These notes report only estimates from a machine-learned model of what the named methods would give, not calculations or measurements. Some random noise has been added.

The binding energy for cubic BN containing the Pd-on-B substitution and a single B vacancy as nearest neighbours (remark: all defects neutral), according to ML-predicted HSE06, is 3.46 eV.
Method: ML-predicted r2SCAN; property: relaxed separation work (lower of the values for leaving the impurity on the film or on the substrate); structure: an interface holding 1.4e15 O atoms per square centimetre between Fe(110) and Hf-ended orthorhombic perovskite-type SrHfO3(010) (remark: not checked against measurements); value: 0.58 J/m2.
The ML-predicted r2SCAN value of the relaxed work of separation for a layer of Ni(001) on a substrate of TaN(001) (rock salt structure) with a sheet density of 1.5e15 C atoms per cm² sandwiched between them (remark: not checked against measurements) is 2.39 J/m².
We consider the Sc_i defect trapped by the Ga4V cluster in Si (remark: all defects neutral), for which the ML-predicted HSE06 incremental interstitial binding energy is 1.8 eV.
When SiGe (F-43m) with Pd at a site normally held by Si sitting right next to a single Pd atom replacing Si is treated with ML-predicted HSE06, the pairing energy (isolated neutral defects minus neutral pair, positive if bound) is about 0.6 eV.
